1. PtPbCo [P-62m]: ML-r2SCAN meta-GGA compression modulus 115 GPa